{"formula": "cubic ordered Al2.5Ga2.5CuAg4Pd", "sg": "F-43m, #216", "xc": "ML-r²SCAN", "mean interband ε2 from 800 to 2500 nm": 41.7}
{"formula": "monoclinic PtZr8HfN4", "sg": "Cm, #8", "xc": "ML-r²SCAN", "mean interband ε2 from 800 to 2500 nm": 37.2}
{"formula": "Sc24AlGaPd12", "sg": "P4/mmm", "xc": "ML-r²SCAN", "mean interband ε2 from 800 to 2500 nm": 39.8}
{"formula": "tetragonal Zn5Au4Ru", "sg": "P4/mmm, #123", "xc": "ML-r²SCAN", "mean interband ε2 from 800 to 2500 nm": 46.9}
{"formula": "tetragonal Sn3NiCu2Nb6", "sg": "P4/mmm, #123", "xc": "ML-r²SCAN", "mean interband ε2 from 800 to 2500 nm": 41.4}
{"formula": "monoclinic La8Mg4AlGe3Ir2", "sg": "C2/m, #12", "xc": "ML-r²SCAN", "mean interband ε2 from 800 to 2500 nm": 30.7}
{"formula": "orthorhombic In5Cu2La", "sg": "Immm, #71", "xc": "ML-r²SCAN", "mean interband ε2 from 800 to 2500 nm": 52.1}
{"formula": "orthorhombic Ni2RhGe", "sg": "Pmmn, #59", "xc": "ML-r²SCAN", "mean interband ε2 from 800 to 2500 nm": 45.8}
{"formula": "orthorhombic Al3Ho3Ge2", "sg": "Cmcm, #63", "xc": "ML-r²SCAN", "mean interband ε2 from 800 to 2500 nm": 30.4}
{"formula": "orthorhombic Sn4Cu3Co4Ga4AlLa4", "sg": "Amm2, #38", "xc": "ML-r²SCAN", "mean interband ε2 from 800 to 2500 nm": 33.9}
{"formula": "YPtAgZn", "sg": "F-43m", "xc": "ML-r²SCAN", "mean interband ε2 from 800 to 2500 nm": 37.8}
{"formula": "tetragonal Mn2Mg9Ca", "sg": "I41/amd, #141", "xc": "ML-r²SCAN", "mean interband ε2 from 800 to 2500 nm": 56.1}
{"formula": "monoclinic AlIrMg6Sr2", "sg": "C2/m, #12", "xc": "ML-r²SCAN", "mean interband ε2 from 800 to 2500 nm": 35.7}
{"formula": "orthorhombic PdHfGe", "sg": "Pnma, #62", "xc": "ML-r²SCAN", "mean interband ε2 from 800 to 2500 nm": 29.4}
{"formula": "Au2CuZn", "sg": "Fm-3m", "xc": "ML-r²SCAN", "mean interband ε2 from 800 to 2500 nm": 8.1}
{"formula": "monoclinic Zn8Pt", "sg": "C2/m, #12", "xc": "ML-r²SCAN", "mean interband ε2 from 800 to 2500 nm": 45.7}
{"formula": "monoclinic ZnPd3La2Si4", "sg": "Pc, #7", "xc": "ML-r²SCAN", "mean interband ε2 from 800 to 2500 nm": 26.7}
{"formula": "monoclinic Sc4AsTe5", "sg": "C2/m, #12", "xc": "ML-r²SCAN+rVV10", "mean interband ε2 from 800 to 2500 nm": 7.7}
{"formula": "monoclinic Sn5Cd", "sg": "C2/m, #12", "xc": "ML-r²SCAN", "mean interband ε2 from 800 to 2500 nm": 60.5}
{"formula": "orthorhombic ordered Sr2.5Ca2.5Sb3", "sg": "Amm2, #38", "xc": "ML-r²SCAN+rVV10", "mean interband ε2 from 800 to 2500 nm": 0.3}
{"formula": "cubic CuIrRhSi", "sg": "F-43m, #216", "xc": "ML-r²SCAN", "mean interband ε2 from 800 to 2500 nm": 21.0}
{"formula": "monoclinic Cu3Fe3Sb4", "sg": "C2/m, #12", "xc": "ML-r²SCAN", "mean interband ε2 from 800 to 2500 nm": 42.0}
{"formula": "rhombohedral GaCo4MgSc2", "sg": "R-3m, #166", "xc": "ML-r²SCAN", "mean interband ε2 from 800 to 2500 nm": 32.3}
{"formula": "trigonal CuNiSb2", "sg": "P-3m1, #164", "xc": "ML-r²SCAN", "mean interband ε2 from 800 to 2500 nm": 46.4}